crystal	space group	system	method	result
(107) YAu2Zn9 surface	I41/amd	-	ML-RPBE	CH3 adsorption energy (RPBE) 0.73 eV
(001) ZnScGaO4 surface	P4122	-	an ML model of the study of adsorption in HSE06 (starting from r2SCAN's structures)	E_ads(H) from HSE06 0.17 eV
(107) ZrPtAu2 surface	Pmmn	-	ML-BEEF-vdW, on RPBE's structures	N adsorption energy (BEEF-vdW) 0.10 eV
(110) HfPdAg surface	I4mm	-	ML-r²SCAN	meta-GGA (r2SCAN) adsorption energy for *H -0.55 eV
Ga2VIr5B2	P4/mbm	(100) surface	ML-r²SCAN	meta-GGA (r2SCAN) adsorption energy for *H -0.77 eV
BaSr4Pd6Au	Pmc21	(010) surface	an ML model of the study of adsorption in HSE06 (starting from r2SCAN's structures)	adsorption energy E_ads of CO calculated with the HSE06 hybrid functional -1.40 eV
(11-20) MgNi2Sn2 surface	P-3m1	-	ML-RPBE	OH adsorption energy (RPBE) -0.57 eV
(10-10) Zr6RhTe2 surface	P-62m	-	ML-r²SCAN	meta-GGA (r2SCAN) adsorption energy for *H -1.33 eV